Crystal, Space group, Method, Unscreened Drude plasma energy [eV]
Ta6AuRh5, Immm, ML-r²SCAN, 6.18
Mn₅FeTi₆, "Immm, no. 71", ML-r²SCAN, 4.69
Nb₄Ca₂Si₃Sb, "P4̄m2, no. 115", ML-r²SCAN, 3.00
AuMo₂Hf₃, "P4/mmm, no. 123", ML-r²SCAN, 4.87
BaPtGe2, Cmcm, ML-r²SCAN, 4.28
Ta4Ru2N, Fd-3m, ML-r²SCAN, 2.09
Au₈Y₁₃La₃Ca₂, "Pmm2, no. 25", ML-r²SCAN, 1.90
Cu3Hg3SbAu9, I-4m2, ML-r²SCAN, 5.12
InPd₃Mg₂Ca₃, "Amm2, no. 38", ML-r²SCAN, 4.12
Al₃Zr₃LiGe₄, "R3̄m, no. 166", ML-r²SCAN, 3.08
Ag₃Sr₂Si₅, "Ibam, no. 72", ML-r²SCAN, 3.55
PdMoZrHf, "P4mm, no. 99", ML-r²SCAN, 4.46
Au2SnIn, Pmm2, ML-r²SCAN, 7.58
Cu₂Pt₉Li₃, "R3m, no. 160", ML-r²SCAN, 5.27
Au₉Pt₃Co₄Zn₁₄Zr₁₂Y₆, "P6̄, no. 174", ML-r²SCAN, 2.06
Y2Au4In3, P-3m1, ML-r²SCAN, 4.79